TiAlGe (I4/mmm, #139); ML-r2SCAN; room-temperature resistivity 20.7 μΩ·cm
KAg2Se2 (I4/mmm, #139); ML-HSE06; estimated band gap E_g 0.00 eV
CoGaF5 (Immm, #71); ML-HSE06; optical dielectric constant 2.20
Ag5PdGa4 (P4/mmm); ML-r2SCAN; shear modulus 19.7 GPa
interface between Ce(001) and rock salt-type TiC(110); ML-r2SCAN+rVV10 (remark: this method failed a lab check); reversible work per unit area to separate the interface into two free surfaces 4.21 J/m²
Rb2V2WTeO12 (C2, #5); ML-r2SCAN+U (remark: without LO-TO splitting); ω_max(Γ) 954 cm^-1
interface between Pd(001) and MnP-type PdSi(111); ML-r2SCAN+rVV10 (remark: this method failed a lab check); reversible work per unit area to separate the interface into two free surfaces 4.01 J/m²
Li7TaO6 (R3, #146), migration of the lithium vacancy, ion charge: 2, path: the easiest; ML-r2SCAN on a learned potential's paths; migration barrier E_m 0.49 eV
rhombohedral LaAlO3(10-14) covered by orthorhombic Rb2ZnCl4(001); ML-r2SCAN+rVV10 with HSE06 band edges; E_v(Rb2ZnCl4) - E_v(LaAlO3) -1.22 eV
amorphous Si62Al30K8 oxide; ML-r2SCAN (remark: a learned potential made the glass); DC dielectric constant 5.02
rhombohedral Pd20Te7(01-12)/monoclinic LuNbO4(010) interface; ML-r2SCAN+rVV10 (remark: this method failed a lab check); work per unit area to separate the interface into two free surfaces 0.60 J/m²
amorphous silicon strontium boron oxynitride (Si0.59Sr0.24B0.17O1.505N0.113); ML-r2SCAN+rVV10 (remark: a learned potential made the glass); elastic modulus (E) 61 GPa
Hg2AuAlS4 (I-42m), Tm on Hg's site, in the growth that favours it most; ML-r2SCAN+rVV10 with HSE06 band edges (remark: further charges may be stable); formation energy (E_F = E_g/2) 0.71 eV
Im-3m Cr(110) on Cc Cu2GeSe3(010); ML-r2SCAN+rVV10 with HSE06 band edges (remark: this method failed a lab check); electron Schottky barrier -0.21 eV
orthorhombic Ru4Si3(001)/cubic TiPtSn(100) stack; ML-r2SCAN+rVV10 with HSE06 band edges (remark: this method failed a lab check); electron Schottky barrier 0.77 eV
Cu3Ge8Te4Ir4Pt3 (Pm, #6); ML-r2SCAN; room-temperature resistivity 49 μΩ·cm
bilayer Mg(OH)2; ML-r2SCAN+rVV10 (remark: this method failed a lab check); energy per unit area required to separate the layers 0.553 J/m²
AcAuI3Cl (Cc), at 300 K; ML-r2SCAN+rVV10; isotopically pure lattice thermal conductivity 0.35 W/(m K)
Cd2Ga2CoSi2Ag4S12 (P1); ML-r2SCAN; estimated band gap E_g 1.41 eV
BaCa2Ga6Ir9 (P6/mmm); ML-r2SCAN; shear modulus 79 GPa
Pt(111) on Sr-ended SrMoO3(001) (cubic perovskite structure); ML-r2SCAN+rVV10 (remark: this method failed a lab check); reversible work per unit area to separate the interface into two free surfaces 1.87 J/m²
a-Sn0.65Bi0.17Zn0.1In0.08O1.78; ML-r2SCAN+rVV10 (remark: a learned potential made the glass); elastic modulus (E) 105 GPa
cubic GaP(110)/rhombohedral LaAlO3(01-12) interface; ML-r2SCAN+rVV10 (remark: this method failed a lab check); work per unit area to separate the interface into two free surfaces 1.49 J/m²
Ti4Bi3S2 (P4/mmm, #123); ML-r2SCAN; estimated band gap E_g 0.00 eV
K2Na2Gd4Nb2O13 (C2/c), (22-1) surface, from the bulk band edges; ML-r2SCAN; E_vac − E_VBM 5.49 eV
Mg5MnRh6(201) surface (Cmmm, #65); ML-r2SCAN+rVV10; surface energy 2.08 J/m²
ZnInPSe(11-20) surface (R3m, #160); ML-r2SCAN; E_vac − E_VBM 5.62 eV
TaRh3 contact on InGaAs2(001); ML-r2SCAN; interfacial energy per unit area (γ_int) 0.83 J/m²
KBTe2(211) surface (I-42d, #122); ML-r2SCAN+rVV10; surface energy 0.30 J/m²
La3NF3 (I4132); ML-r2SCAN+rVV10; estimated band gap E_g 0.00 eV
Cs3Lu2Cl9 (R-3c, #167), at a temperature of 300 K; ML-r2SCAN+rVV10; isotopically pure lattice thermal conductivity 0.48 W/(m K)
Sc6Zr3In (I-42m, #121); ML-r2SCAN; ω_p 1.58 eV